Estimates, from a fitted model

For each compound: ML-estimated Debye temperature [kelvin]; ML-estimated bulk modulus [GPa]; ML-estimated modulus of elasticity [GPa]; ML-estimated coefficient of thermal conductivity [W/(m K)]; ML-estimated linear thermal expansion coefficient [10⁻⁶/K]
FIr2P2: 320 190 178 12 9
Re2Cr3Ge3: 390 190 233 3.4 12
Mn2AlC: 590 137 224 17 12
YCa3ScS6: 360 61 87 1.7 12
Tl2Pd3: 200 109 86 16 17
B2Mo5N: 520 321 398 30 7.1
Pd2MnGe: 220 138 78 19 15
CeOs3: 190 220 146 9 6.8